Approximate values: calculated results with some random noise added.

If you need the electron barrier height shift for antimony incorporated on the silicon site surrounded by 3 Ti, 2 Ge and 1 Si (plane 1, site 1) in sample 3 of Si<sub>0.5</sub>Ge<sub>0.5</sub> contacted with amorphous Ti<sub>0.62</sub>(Si,Ge)0.38, approximate HSE06 (Ansatz, unrelaxed) gives about -0.2 eV.
Question: For Imma SiB3(110) on P-4m2 InGaP2(100) [zincblende (110)], what is the E<sub>v</sub>(film) - E<sub>v</sub>(substrate) in approximate r²SCAN+rVV10 with HSE06 band edges? Answer: about -0.48 eV.
Checked the approximate r²SCAN+rVV10 with HSE06 band edges E<sub>c</sub>(film) - E<sub>c</sub>(substrate) for Fm-3m SrCl2(110) on Imma SiB3(010) and got 2.1 eV.
In approximate DFT-HSE06, the segregation energy from bulk In<sub>0.5</sub>Al<sub>0.5</sub>As associated with Se in place of As at the interface of In0.5Al0.5As on In0.5Ga0.5As(001) (1.44×10¹⁴ per cm²) is -0.19 eV.
In the approximate DFT-r2SCAN description of Si migration by the vacancy mechanism in Ti (P63/mmc, hcp, on Ti's site, paired with a vacancy of Ti), the vacancy formation energy (E<sub>vf</sub>) is about 2.10 eV.
The entry for Tl in place of Si at the interface of GaP on Si(001) (0.84×10¹⁴ per cm²) records the approximate DFT-r2SCAN impurity energy at the interface relative to the Si interior as about -0.7 eV.
For the metastable (3+/4+) transition level below the conduction band for N on O's site next to interstitial Cu in alpha-Al2O3 (R-3c), the approximate DFT-HSE06 value is 7.74 eV.
For a pair made of the hydrogen interstitial and lanthanum replacing hafnium in monoclinic HfO<sub>2</sub>, the approximate DFT-r2SCAN (0/1+) donor level above the valence band is -0.03 eV.
The approximate DFT-HSE06 binding energy (energy cost of separating the pair) for neutral pair from neutral constituents for a pair made of an oxygen interstitial and the hydrogen interstitial in C-type Y<sub>2</sub>O<sub>3</sub> is 2.94 eV.
If approximate r²SCAN with HSE06 band edges is used for TaSi2 on Si(111) (remark: this method failed its lab check), the resulting Φ<sub>Bn</sub> is 0.23 eV.
In the approximate DFT-r2SCAN description of V<sub>Ga</sub>-mediated Be<sub>Ga</sub> diffusion in GaN (P6<sub>3</sub>mc, wurtzite, net charge -4) (remark: The guest and the vacancy have formal charges of one sign, so they may repel, and be kept together only by the definition), the E<sub>mig</sub> within the (0 0 1) plane is about 1.64 eV.
